These calculated values have been blurred a little, so none is exact

- wurtzite GaN, C–C complex (CGa–CGa): approximate HSE transition level below conduction band (0/-1) 0.55 eV
- monoclinic HfO2 (space group P21/c), W on Hf's site next to interstitial O: approximate HSE (remark: the host may rearrange around W_Hf–O_i(-3); the host may rearrange around W_Hf–O_i(-4)) transition level below conduction band (-3/-4) 0.16 eV
- 2H-AlN, Hf–Zr complex (HfAl–ZrAl): approximate HSE transition level below conduction band (+1/0) 1.32 eV
- 2H-MoS$_2$ (space group P6$_3$/mmc), F–H complex (F$_{S}$–H$_{i}$): approximate HSE transition level below conduction band (+2/0) 1.28 eV
- cubic Y$_2$O$_3$ (space group Ia$\bar{3}$), Si–Zr complex (SiY–ZrY): approximate HSE transition level below conduction band (+3/+2) 4.85 eV
- HfZrO$_4$ (space group Pc), Al–N complex (AlHf–NO), ordered arrangement of the alloy atoms: approximate HSE transition level below conduction band (+1/-2) 2.73 eV
- α-quartz SiO$_2$, Zr–O complex (Zr$_{Si}$–O$_{i}$): approximate HSE transition level below conduction band (+1/0) 6.13 eV
- corundum (Al$_2$O$_3$), Ge–Ti complex (GeAl–TiAl): approximate HSE transition level below conduction band (+2/+1) 4.36 eV
- C (space group Fd$\bar{3}$m), As–C complex (As$_{C}$–C$_{i}$): approximate HSE transition level below conduction band (0/-1) 1.16 eV
- rhombohedral LaAlO$_3$, N–vacancy complex (NO–VAl): approximate HSE (remark: the host may rearrange around N_O–v_Al(+4)) transition level below conduction band (+4/+2) 3.62 eV
- wurtzite BeO (space group P63mc), Li on Be's site next to interstitial H: approximate HSE transition level below conduction band (+1/0) 9.65 eV